Task: estimate the ML-hybrid DFT (HSE06) result for BaCaGe4O7 (I4/mcm).
Answer: estimated minimum direct band gap 3.22 eV

Q: What does ML-hybrid DFT (HSE06) give for C$_{6}$H$_{8}$Cl$_{2}$N$_{2}$Pd (P2/c)?
A: The estimated minimum direct band gap is 3.55 eV.

Task: estimate the ML-r²SCAN+rVV10 result for Sc$_{3}$AsO$_{6}$ (P6$_{3}$/mcm).
Answer: estimated minimum direct band gap 3.08 eV

Q: What does ML-hybrid DFT (HSE06) give for C2P4O6F4 (P21/c)?
A: The estimated minimum direct band gap is 7.79 eV.

Q: What does ML-DFT (r2SCAN) give for CoAl$_{2}$Se$_{4}$ (I-4)?
A: The estimated minimum direct band gap is 1.48 eV.

Q: What does ML-DFT (r2SCAN) give for Cs$_{10}$AgBiTl$_{4}$Ru$_{4}$Te$_{20}$ (C2)?
A: The estimated minimum direct band gap is 0.52 eV.

Task: estimate the ML-DFT (r2SCAN) result for BaCa$_{2}$V$_{2}$O$_{8}$ (I4/mmm).
Answer: estimated minimum direct band gap 3.94 eV

Q: What does ML-hybrid DFT (HSE06) give for IF (Cmcm)?
A: The estimated minimum direct band gap is 2.57 eV.